# Estimates from a network trained on simulations for possibly hypothetical materials (not first-principles results)

Ti2NbFe2Mo6Pd8 (P-62m, #189)
functional: ML-DFT-r2SCAN
ΔH_f: -0.17 eV/atom

film of anti-bixbyite Mg3P2(110) on hexagonal WSe2(0001)
functional: ML-r2SCAN+rVV10 with HSE06 band edges
VBO (Mg3P2 relative to WSe2): -0.10 eV

(NH4)2SO4 (Pnma, #62), (001)-oriented surface, from the bulk band edges
functional: ML-DFT-HSE06
ionization potential (IP): 7.63 eV

CoSi2(110) contact to single-layer phosphorene
functional: ML-r2SCAN+rVV10 with HSE06 band edges
remark: this method failed a lab check
n-type Schottky barrier height: 0.58 eV

P63/mcm Zr5Si3(0001) on P63mc InN(10-10)
functional: ML-r2SCAN+rVV10 with HSE06 band edges
remark: this method failed a lab check
n-type Schottky barrier height: -0.84 eV

MgAlPd4 (Cmmm), (131) surface
functional: ML-DFT-r2SCAN
electron work function: 4.53 eV

PbTiO3/LaAl0.25Ga0.75O3 on SrZrO3(001)
functional: an ML model of a dielectric-dependent hybrid + spin-orbit coupling
remark: this method failed a lab check
CBO (LaAl0.25Ga0.75O3 relative to PbTiO3): 1.98 eV

LiTi2BrCl8 (P21/m, #11)
functional: ML-r2SCAN+U+rVV10
bulk modulus B_0: 13.9 GPa